Surrogate-model predictions

Within ML-estimated r2SCAN+rVV10, the NiB(111)/Ta₂Si(101) interface is found to have a work per unit area to separate the interface into two free surfaces of 4.32 J m-2.

the NdBO₃(101)/HfO₂(001) [Pbca] interface was studied in ML-estimated r2SCAN+rVV10, where its work per unit area to separate the interface into two free surfaces equals 1.73 J m-2.

P-3m1 BaMg2P2(0001) on I-42d SiO2(110) was studied in ML-estimated r2SCAN+rVV10, where its work per unit area to separate the interface into two free surfaces equals 1.91 J m-2.

Pm-3m LaZn(111) on P-3m1 TiTe2(0001) was studied in ML-estimated r2SCAN+rVV10, where its work per unit area to separate the interface into two free surfaces equals 1.4 J m-2.

the CaS(100)/LaCrO₃(100) interface was studied in ML-estimated r2SCAN+rVV10, where its work per unit area to separate the interface into two free surfaces equals 0.94 J m-2.

the ThGe(100)/InGaAs₂(100) [zincblende (110)] interface was studied in ML-estimated r2SCAN+rVV10 (remark: this method failed a lab check: work of separation), where its work per unit area to separate the interface into two free surfaces equals 1.13 J m-2.

Within ML-estimated r2SCAN+rVV10, Fd-3m YIr2(100) on P4/mmm TiAl(110) is found to have a work per unit area to separate the interface into two free surfaces of 4.05 J m-2.

Within ML-estimated r2SCAN+rVV10, the Pt₂Si(100)/PdCoO₂(011̄5) interface is found to have a work per unit area to separate the interface into two free surfaces of 2.39 J m-2.

Within ML-estimated r2SCAN+rVV10, the Pd₄S(001)/PbZrO₃(001) interface (remark: this method failed a lab check: work of separation) is found to have a work per unit area to separate the interface into two free surfaces of 1.52 J m-2.

Within ML-estimated r2SCAN+rVV10, Ce(001) on Hf-ended HfB2(0001) (aluminium diboride structure) (remark: this method has passed no lab check, and failed one on pairs that react) is found to have a reversible work per unit area to separate the interface into two free surfaces of 2.95 J m-2.

the ThN(100)/LaMg₃(110) interface was studied in ML-estimated r2SCAN+rVV10, where its work per unit area to separate the interface into two free surfaces equals 1.46 J m-2.

the Hf₅Te₄(100)/TaN(101̄1) [P6̄m2] interface was studied in ML-estimated r2SCAN+rVV10, where its work per unit area to separate the interface into two free surfaces equals 1.52 J m-2.

Within ML-estimated r2SCAN+rVV10, the cubic La(100)/TaSb₂(101̄) interface is found to have a work per unit area to separate the interface into two free surfaces of 2.49 J m-2.

P4/mcc TaTe4(110) on Pm-3m TaIr3(110) was studied in ML-estimated r2SCAN+rVV10, where its work per unit area to separate the interface into two free surfaces equals 2.3 J m-2.

the Sb(0001)/Si(110) interface was studied in ML-estimated r2SCAN+rVV10 (remark: this method failed a lab check: work of separation), where its work per unit area to separate the interface into two free surfaces equals 0.91 J m-2.

Within ML-estimated r2SCAN+rVV10, the Sc₂C(0001)/AuSn₄(001) interface is found to have a work per unit area to separate the interface into two free surfaces of 2.41 J m-2.

Within ML-estimated r2SCAN+rVV10, Pnma TiB(101) on Fm-3m Ca(100) is found to have a work per unit area to separate the interface into two free surfaces of 2.32 J m-2.

the Fe₂O₃(0001)/RbLuSe₂(0001) interface was studied in ML-estimated r2SCAN+rVV10, where its work per unit area to separate the interface into two free surfaces equals 0.68 J m-2.

Within ML-estimated r2SCAN+rVV10, the NiTe₂(0001)/Na₃As(101̄0) interface (remark: this method failed a lab check: work of separation) is found to have a work per unit area to separate the interface into two free surfaces of 0.5 J m-2.

the PdS(110)/YF₃(010) interface was studied in ML-estimated r2SCAN+rVV10, where its work per unit area to separate the interface into two free surfaces equals 0.33 J m-2.

the Tc(0001)/Ti₃O(0001) interface was studied in ML-estimated r2SCAN+rVV10, where its work per unit area to separate the interface into two free surfaces equals 5.33 J m-2.

Within ML-estimated r2SCAN+rVV10, Tl(0001) deposited on orthorhombic perovskite-type YAlO₃(100) (remark: this method failed a lab check: a work of adhesion's change between two substrates) is found to have a reversible work per unit area to separate the interface into two free surfaces of 0.62 J m-2.

Within ML-estimated r2SCAN+rVV10, the MgBe₂N₂(0001)/SrCl₂(111) interface is found to have a work per unit area to separate the interface into two free surfaces of 0.26 J m-2.

the Bi₂OS₂(001)/RbBr(100) interface was studied in ML-estimated r2SCAN+rVV10, where its work per unit area to separate the interface into two free surfaces equals 0.23 J m-2.